formula, theory, remark, p-type SBH [eV]
W₂B/β-Ga₂O₃ (100) stack, ML-r2SCAN with HSE06 band edges, this method failed a lab check, 3.87
LaS/ZnO (0001) stack, ML-r2SCAN with HSE06 band edges, this method failed a lab check, 3.05
Ta₅Si₃/SiGe (001) stack, ML-r2SCAN with HSE06 band edges, this method failed a lab check, 0.39
NiSb on 4H-SiC(0001), ML-r2SCAN with HSE06 band edges, this method failed a lab check, 1.89
NbSi2 on β-Ga2O3(100), ML-r2SCAN with HSE06 band edges, this method failed a lab check, 3.84
HfSi₂/6H-SiC (0001̄) stack, ML-r2SCAN with HSE06 band edges, this method failed a lab check, 1.45
Zr₂Pd/F-terminated diamond (111) stack, ML-r2SCAN with HSE06 band edges, this method failed a lab check, 4.76
Pt₇Cu/Si (110) stack, ML-r2SCAN with HSE06 band edges, this method failed a lab check, 0.47
Ag₃Sn/InAlP₂ (110) stack, ML-r2SCAN with HSE06 band edges, this method failed a lab check, 0.94
Fe₃Si/β-Ga₂O₃ (010) stack, ML-r2SCAN with HSE06 band edges, this method failed a lab check, 3.67
Pd₂Ge/4H-SiC (0001) stack, ML-r2SCAN with HSE06 band edges, this method failed a lab check, 1.57
Pd₂Ge/O-terminated diamond (001) stack, ML-r2SCAN with HSE06 band edges, this method failed a lab check, 2.17